Machine-learning estimates, not calculations

{"formula": "Ir(111) on an YF₃(010) substrate", "xc": "ML-estimated r2SCAN+rVV10", "remark": "this method failed a lab check: a work of adhesion's change between two substrates", "interfacial work of separation [J m-2]": 0.43}
{"formula": "R3̄m CuInO₂(011̄2) grown on P3̄m1 CaMg₂As₂(101̄1)", "xc": "ML-estimated r2SCAN+rVV10", "interfacial work of separation [J m-2]": 0.93}
{"formula": "P43212 Y2Ge2O7(100) on Fm-3m K2PtCl6(111)", "xc": "ML-estimated r2SCAN+rVV10", "interfacial work of separation [J m-2]": 0.53}
{"formula": "Fd3̄m Ge(110) grown on Fm3̄m AgCl(100)", "xc": "ML-estimated r2SCAN+rVV10", "interfacial work of separation [J m-2]": 0.84}